Estimates from a network trained on simulations for materials that may not exist

crystal  space group  case  functional  remark  result
K2Ag2SiTe4  P2/c  -  ML-vdW-DF-cx  -  formation energy -0.45 eV per atom
CuAl(10-1) [C2/m] with a BaO(100) [Fm-3m] overlayer, coincidence cell 2  -  -  ML-r2SCAN+rVV10  this method failed a lab check  work of separation 1.47 J/m²
(010) YMgZr surface  Pmmn  -  ML-DFT (r2SCAN)  -  surface energy 1.08 J/m²
RuAl(110) on Pd2Si(11−21) (Fe2P structure)  -  -  ML-r2SCAN+rVV10  this method failed a lab check  work of separation 3.56 J/m²
RuO(SeO3)  P21/c  (001) slab  ML-r2SCAN+rVV10  -  surface energy 0.59 J/m²
Fe(110)–fluorite-structured CoSi2(110) interface  -  -  ML-r2SCAN+rVV10  this method failed a lab check  work of separation 4.42 J/m²
Sc3BiN3Cl3  P41  -  ML-DFT (r2SCAN)  without LO-TO splitting  highest zone-center phonon frequency 713 cm⁻¹
NbIn4AuS8  P2/m  -  ML-r2SCAN+rVV10  -  predicted band gap 0.00 eV
Cs2Zn3HfF12  Cmcm  -  ML-DFT (r2SCAN)  -  formation energy -3.18 eV per atom
NiGa on 4H-SiC(000-1)  -  -  ML-DFT (r2SCAN)  -  interface energy 1.62 J/m²
Ho2CuTi4O12  P-1  -  ML-r2SCAN and HSE06  -  electronic permittivity 4.54
Pd3B on InGaAs2(110)  -  -  ML-r2SCAN with HSE06 band edges  this method failed a lab check  electron barrier 0.01 eV
Mg3SAu12  P4/mmm  -  ML-DFT (r2SCAN)  -  predicted band gap 0.00 eV
ZnVSi2O6  C2/c  -  ML-r2SCAN+U  -  hole mass 24.3 m_e
MnCu3Al2  C2/m  -  ML-DFT (r2SCAN)  -  plasma frequency 4.02 eV
Ti2O3  C2/m  (10-1) surface  ML-DFT (r2SCAN)  -  work function 2.92 eV
H22C21N3O3F  P-1  -  ML-r2SCAN+rVV10  -  mean electron effective mass 9.4 electron masses
Y4CBiSb  Cmcm  Y and Bi on each other's sites, charge: 0  ML-DFT (r2SCAN)  -  energy to exchange two nearby atoms 3.93 eV
PtS(101) [P42/mmc] with a PtCoO2(0001) [R-3m] overlayer  -  -  ML-r2SCAN+rVV10 with HSE06 band edges  this method failed a lab check  electron barrier 0.82 eV
Ti24Tc8SeN12O3F4  I4mm  -  ML-DFT (r2SCAN)  -  mean linear thermal expansion at 300 K 7.7 ppm/K
a-Ti0.5Nb0.33La0.17O2.08  -  -  ML-r2SCAN with HSE06's shift  a learned potential made the glass; this method failed a lab check  predicted Tauc gap 4.18 eV
a-SiCaOxNy (Si:Ca = 60:40, O:N = 57:43)  -  -  ML-r2SCAN+rVV10  a learned potential made the glass  density 2.88 g/cm³
a-Ta0.63B0.37O2.13  -  -  ML-r2SCAN+rVV10  a learned potential made the glass  Young's modulus 76 GPa
Si4Ge2CO14  Cm  -  ML-DFT (r2SCAN)  -  mean electron effective mass 0.67 electron masses